Surrogate-model predictions

When a film of tetragonal actinium oxybromide (001) on tetragonal tin dioxide (100) is calculated with estimated r2SCAN+rVV10, the ideal work of separation is 0.4 J/m².
We ran estimated r2SCAN+rVV10 on a film of orthorhombic copper germanium telluride (010) on trigonal CuScS<sub>2</sub>(11-20) (remark: this method failed a lab check: work of separation) and found that its ideal work of separation is 0.5 J/m².